Q: What does ML-DFT (r2SCAN) give for Y2RhAu (Fm-3m, cubic)?
A: The free-carrier plasma frequency is 6.0 eV.

Q: What does ML-DFT (r2SCAN) give for Ca2NSi (P21/m)?
A: The free-carrier plasma frequency is 2.2 eV.

Q: What does ML-DFT (r2SCAN) give for Ga2Cu2Pt3Rh2O3 (R-3m, rhombohedral)?
A: The free-carrier plasma frequency is 3.7 eV.

Task: estimate the ML-r²SCAN+rVV10 result for Sr2GaPbN (P2_1/m, monoclinic).
Answer: free-carrier plasma frequency 0.7 eV

Task: estimate the ML-DFT (r2SCAN) result for Mg16Mn3NbIn15Pd45 (P2/m, monoclinic).
Answer: free-carrier plasma frequency 3.7 eV

Task: estimate the ML-DFT (r2SCAN) result for Sc4TaC4 (C2/m).
Answer: free-carrier plasma frequency 2.6 eV

Q: What does ML-r²SCAN+rVV10 give for BiTh2Te3 (P-4m2, tetragonal)?
A: The free-carrier plasma frequency is 3.9 eV.

Q: What does ML-DFT (r2SCAN) give for Ag6ZnGa8 (R-3, rhombohedral)?
A: The free-carrier plasma frequency is 5.6 eV.

Task: estimate the ML-r²SCAN, from the Fermi surface result for Ta5SnB2 (I4/mcm).
Answer: mean plasma frequency 3.1 eV

Q: What does ML-DFT (r2SCAN) give for Zr2Zn2Ga (Cmmm)?
A: The free-carrier plasma frequency is 3.5 eV.

Task: estimate the ML-DFT (r2SCAN) result for Cs6Ca3Cd3Co2Ag4 (P-3m1).
Answer: free-carrier plasma frequency 1.7 eV

Q: What does ML-DFT (r2SCAN) give for Ta2IrZn (Cmm2, orthorhombic)?
A: The free-carrier plasma frequency is 4.5 eV.

Q: What does ML-DFT (r2SCAN) give for Y3Ni2AuBi3 (P-62m, hexagonal)?
A: The free-carrier plasma frequency is 2.4 eV.

Task: estimate the ML-DFT (r2SCAN) result for La2Al17 (R-3m).
Answer: free-carrier plasma frequency 5.4 eV

Task: estimate the ML-DFT (r2SCAN) result for VFeSi2 (Immm).
Answer: free-carrier plasma frequency 2.1 eV

Task: estimate the ML-DFT (r2SCAN) result for Hf5Bi2As2 (Cmce, orthorhombic).
Answer: free-carrier plasma frequency 1.9 eV

Task: estimate the ML-DFT (r2SCAN) result for Mg4W2Rh (R-3m).
Answer: free-carrier plasma frequency 4.0 eV

Q: What does ML-DFT (r2SCAN) give for Ti5WAl2 (I4/mmm, tetragonal)?
A: The free-carrier plasma frequency is 2.5 eV.

Task: estimate the ML-DFT (r2SCAN) result for Li2Pd2H (P4/mmm, tetragonal).
Answer: free-carrier plasma frequency 5.5 eV

Task: estimate the ML-DFT (r2SCAN) result for PuNi3-type YNi3.
Answer: free-carrier plasma frequency 2.8 eV

Q: What does ML-DFT (r2SCAN) give for Mg2Au3Ga4 (Fmmm, orthorhombic)?
A: The free-carrier plasma frequency is 6.3 eV.

Q: What does ML-r²SCAN+rVV10 give for CaPdBi2 (P4/nmm)?
A: The free-carrier plasma frequency is 5.1 eV.

Task: estimate the ML-DFT (r2SCAN) result for La3Pd2In3 (P-62m).
Answer: free-carrier plasma frequency 3.4 eV

Q: What does ML-DFT (r2SCAN) give for Zr3Co3Si16Pd2 (P-6m2, hexagonal)?
A: The r2SCAN plasma frequency is 3.2 eV.

Q: What does ML-DFT (r2SCAN) give for Hf2NbFe (P4/mmm, tetragonal)?
A: The free-carrier plasma frequency is 4.7 eV.

Q: What does ML-DFT (r2SCAN) give for Ba16CaZn10Ge4Au4 (P4mm, tetragonal)?
A: The free-carrier plasma frequency is 2.0 eV.

Q: What does ML-DFT (r2SCAN) give for La2RhSn3 (I4/mmm, tetragonal)?
A: The free-carrier plasma frequency is 2.7 eV.

Q: What does ML-DFT (r2SCAN) give for La2Ta5Nb2Sn4Mo2Rh3 (P-4m2, tetragonal)?
A: The free-carrier plasma frequency is 2.5 eV.

Task: estimate the ML-r²SCAN, from the Fermi surface result for Fe3V(PO4)6 (R3, rhombohedral).
Answer: mean plasma frequency 0.6 eV

Q: What does ML-DFT (r2SCAN) give for Rh2V4Ni3C3 (C2/c, monoclinic)?
A: The free-carrier plasma frequency is 2.5 eV.

Q: What does ML-DFT (r2SCAN) give for MnInSi (Pm)?
A: The free-carrier plasma frequency is 3.4 eV.

Q: What does ML-DFT (r2SCAN) give for HfTi2AlC (P4/mmm)?
A: The free-carrier plasma frequency is 3.2 eV.